Rough figures, taken from calculations and perturbed at random

compound, symmetry, system, method, remark, result
sapphire (Al2O3), -, Mg on Al's site next to Mg on Al's site, approximate HSE06, -, neutral complex dissociation energy -0.26 eV
SnO2, P42/mnm, "-1 state of F on interstitial sites, rutile", approximate r2SCAN, -, migration barrier (along [0 0 1]) 0.39 eV
α-quartz SiO2, P3221, V_O-V_Si pair, approximate HSE06, v_O–v_Si(-4) may not be converged; v_Si(-4) may not be converged, association energy for v_O(0) + v_Si(-4) → v_O–v_Si(-4) 0.79 eV
baddeleyite-type HfO2, -, Ba_Hf-La_Hf complex, approximate HSE06, the host may rearrange around Ba_Hf–La_Hf(-1); the host may rearrange around Ba_Hf(0), binding energy of the complex formed via Ba_Hf(0) + La_Hf(-1) → Ba_Hf–La_Hf(-1) 0.08 eV